{"formula": "SrGa₂Ge₂O₈", "sg": "C2/c", "case": "native O interstitial, at the chemical potential limit most favorable to the defect", "xc": "ML-r²SCAN with HSE06 band edges", "remark": "further charges may be stable", "formation energy (EF = Eg/2) [eV]": 2.77}
{"formula": "magnesium monosulfide (MgS)", "sg": "Fm3̄m", "case": "N-for-S substitution", "xc": "an ML model of the study of a defect (r²SCAN, against HSE06's band edges, with one trapped carrier's self-interaction removed)", "remark": "further charges may be stable", "defect formation energy (DFE) with EF at the center of the band gap, under defect-favoring growth conditions [eV]": 1.16}
{"formula": "Au₂In₂TeSe₃", "sg": "C2", "case": "Hf-for-In substitution, at the chemical potential limit most favorable to the defect", "xc": "ML-r²SCAN+rVV10 with HSE06 band edges", "remark": "further charges may be stable", "formation energy (EF = Eg/2) [eV]": 1.45}
{"formula": "distrontium titanate (Sr₂TiO₄)", "sg": "I4/mmm", "case": "Mg-for-Ti substitution", "xc": "an ML model of the study of a defect (r²SCAN, against HSE06's band edges)", "remark": "further charges may be stable", "defect formation energy (DFE) with EF at the center of the band gap, under defect-favoring growth conditions [eV]": 0.15}
{"formula": "RaSc₂S₄", "sg": "Pnma", "case": "native S interstitial, at the chemical potential limit most favorable to the defect", "xc": "ML-r²SCAN with HSE06 band edges", "remark": "further charges may be stable", "formation energy (EF = Eg/2) [eV]": 1.28}
{"formula": "Ca₂HfO₄", "sg": "Pbca", "case": "K interstitial defect", "xc": "an ML model of the study of a defect (r²SCAN, against HSE06's band edges)", "remark": "further charges may be stable", "defect formation energy (DFE) with EF at the center of the band gap, under defect-favoring growth conditions [eV]": 2.76}
{"formula": "MgHg₄Te₅", "sg": "I4̄m2", "case": "Br-for-Te substitution, at the chemical potential limit most favorable to the defect", "xc": "ML-r²SCAN with HSE06 band edges", "remark": "further charges may be stable", "formation energy (EF = Eg/2) [eV]": 0.21}
{"formula": "lanthanum monosilicate (La₂SiO₅)", "sg": "C2/c", "case": "native O interstitial, at the chemical potential limit most favorable to the defect", "xc": "ML-r²SCAN with HSE06 band edges", "remark": "further charges may be stable", "formation energy (EF = Eg/2) [eV]": 1.37}